Estimated by a model fitted to DFT

- cubic diamond (C), Ag at a substitutional site adjacent to S at a substitutional site (Ag_C–S_C): ML-HSE06 (remark: shallow levels aren't counted) (0/−) charge transition level above the VBM 2.86 eV
- theta-Al₂O₃, substitutional In on the Al site adjacent to a Li interstitial (In_Al–Liᵢ): surrogate HSE06 binding energy of the complex (In_Al⁰ + Liᵢ⁻ ⇌ (In_Al–Liᵢ)⁻, positive if bound) 1.14 eV
- wurtzite GaN, substitutional Be on the Ga site adjacent to a Fe interstitial (Be_Ga–Feᵢ): ML-estimated HSE06 binding energy of the complex (Be_Ga⁻ + Feᵢ²⁺ ⇌ (Be_Ga–Feᵢ)⁺, positive if bound) 2.1 eV
- bixbyite In2O3 (Ia-3), Ga on O's site next to Na on In's site: estimated HSE06 binding energy of the complex (Fermi level at the host's own trapped hole's level, positive if bound) 2.67 eV
- bromellite (BeO), substitutional S on the O site adjacent to substitutional Ta on the Be site (S_O–Ta_Be): estimated HSE06 (remark: shallow levels aren't counted) (3+/2+) charge transition level below the CBM 6.35 eV
- 3C-SiC (F-43m), Ga on C's site next to a vacancy of C: ML-estimated HSE06 binding energy of the complex (Ga_C⁻ + V_C⁰ ⇌ (Ga_C–V_C)⁻, positive if bound) 1.46 eV
- beta-Ga₂O₃, substitutional In on the Ga site adjacent to a Li interstitial (In_Ga–Liᵢ): ML-HSE06 binding energy of the complex (In_Ga⁰ + Liᵢ⁺ ⇌ (In_Ga–Liᵢ)⁺, positive if bound) 0.03 eV
- monoclinic O₂Zr, substitutional Se on the O site adjacent to substitutional Sr on the Zr site (Se_O–Sr_Zr): ML-HSE06 binding energy of the complex (Se_O⁰ + Sr_Zr²⁻ ⇌ (Se_O–Sr_Zr)²⁻, positive if bound) 0.39 eV
- 2H-AlN, substitutional Cl on the N site adjacent to substitutional Hf on the Al site (Cl_N–Hf_Al): ML-predicted HSE06 binding energy of the complex (neutral pair from neutral constituents, positive if bound) 1.22 eV
- cubic O₃Sc₂, substitutional B on the Sc site adjacent to substitutional Be on the Sc site (B_Sc–Be_Sc): ML-HSE06 binding energy of the complex (B_Sc⁰ + Be_Sc⁺ ⇌ (B_Sc–Be_Sc)⁺, positive if bound) 1.19 eV
- m-HfO₂, substitutional Ti on the Hf site adjacent to a H interstitial (Ti_Hf–Hᵢ): ML-estimated HSE06 binding energy of the complex (Fermi level at the host's own trapped hole's level, positive if bound) 0 eV
- α-Ge, Te at a substitutional site adjacent to a F interstitial (Te_Ge–Fᵢ): ML-HSE06 binding energy of the complex (Te_Ge²⁺ + Fᵢ⁻ ⇌ (Te_Ge–Fᵢ)⁺, positive if bound) 0.79 eV
- zinc-blende GaAs (F-43m), Cu on Ga's site next to Mg on Ga's site: ML-HSE06 binding energy of the complex (Cu_Ga²⁻ + Mg_Ga⁻ ⇌ (Cu_Ga–Mg_Ga)³⁻, positive if bound) -0.55 eV
- beta-N₄Si₃, substitutional Zr on the Si site adjacent to a Fe interstitial (Zr_Si–Feᵢ): ML-estimated HSE06 binding energy of the complex (Zr_Si²⁻ + Feᵢ⁰ ⇌ (Zr_Si–Feᵢ)²⁻, positive if bound) 1.13 eV
- zinc-blende InP (F-43m, No. 216), substitutional Sn on the In site adjacent to substitutional Ti on the In site (Sn_In–Ti_In): ML-estimated HSE06 binding energy of the complex (Sn_In⁺ + Ti_In⁺ ⇌ (Sn_In–Ti_In)²⁺, positive if bound) -0.28 eV
- diamond cubic Si, Pd at a substitutional site adjacent to a Cu interstitial (Pd_Si–Cuᵢ): ML-HSE06 binding energy of the complex (neutral pair from neutral constituents, positive if bound) 1.05 eV
- rutile GeO2 (P42/mnm), C on O's site next to N on O's site: ML-HSE06 binding energy of the complex (C_O⁻ + N_O⁻ ⇌ (C_O–N_O)²⁻, positive if bound) -0.29 eV
- hexagonal La₂O₃, substitutional C on the O site adjacent to substitutional Sr on the La site (C_O–Sr_La): ML-HSE06 (remark: shallow levels aren't counted) (−/2−) charge transition level above the VBM 3.35 eV
- low quartz (O₂Si), substitutional P on the O site adjacent to substitutional P on the O site (P_O–P_O): ML-estimated HSE06 binding energy of the complex (P_O⁻ + P_O⁰ ⇌ (P_O–P_O)⁻, positive if bound) 1.56 eV
- NTi (Fm-3m, No. 225), N-vacancy-assisted migration of N-site Fe, rock-salt: ML-predicted r2SCAN migration barrier 3.53 eV
- OZn (P6₃mc, No. 186), Zn-vacancy-assisted migration of Zn-site Ti, wurtzite, q=0: ML-HSE06 migration barrier 1.56 eV
- cuprite copper(I) oxide, arsenic replacing copper next to boron replacing copper: estimated HSE06 (remark: shallow levels aren't counted) (+/0) charge transition level below the CBM 0.67 eV
- sphalerite TeZn, Be interstitial adjacent to a H interstitial (Beᵢ–Hᵢ): estimated HSE06 binding energy of the complex (Beᵢ²⁺ + Hᵢ⁻ ⇌ (Beᵢ–Hᵢ)⁺, positive if bound) 1.51 eV
- 2H-MoS₂, substitutional Sc on the Mo site adjacent to a Mo vacancy (Sc_Mo–V_Mo): estimated HSE06 binding energy of the complex (Sc_Mo⁻ + V_Mo⁰ ⇌ (Sc_Mo–V_Mo)⁻, positive if bound) 1.1 eV
- GaP (F-43m, No. 216), C hopping between interstitial positions, zinc-blende, q=-2: surrogate r2SCAN migration barrier 1.12 eV
- ordered Hf₀.₅Zr₀.₅O₂ (Pc, No. 7), Si hopping between interstitial positions, ordered ferroelectric, q=0: estimated HSE06 migration barrier 1.15 eV
- O₂Ti (P4₂/mnm, No. 136), O-vacancy-assisted migration of O-site P, rutile, q=+1: surrogate HSE06 migration barrier 1.74 eV
- cubic SeZn, substitutional Ge on the Zn site adjacent to substitutional Lu on the Zn site (Ge_Zn–Lu_Zn): surrogate HSE06 binding energy of the complex (Ge_Zn⁰ + Lu_Zn⁺ ⇌ (Ge_Zn–Lu_Zn)⁺, positive if bound) 0.24 eV